Task: estimate the ML-r²SCAN+rVV10 result for tetragonal Ca1 Mg3 Sr8 Te12 [I-4m2] (for T = 300 K).
Answer: isotopically pure lattice thermal conductivity 2.42 W m-1 K-1

Task: estimate the ML-r2SCAN result for monoclinic Ca1 O72 Sr11 V24 [Pm].
Answer: r2SCAN-BTE orientationally averaged lattice thermal conductivity at 300 K in the isotopically pure limit 1.33 W m-1 K-1

Task: estimate the ML-r2SCAN result for BiRhO3 [Cmcm] (temperature: 300).
Answer: r2SCAN-BTE orientationally averaged lattice thermal conductivity at 300 K in the isotopically pure limit 12.2 W m-1 K-1

Q: What does ML-r2SCAN give for Sr2La2O5 [Cmce]?
A: The r2SCAN-BTE orientationally averaged lattice thermal conductivity at 300 K in the isotopically pure limit is 2.13 W m-1 K-1.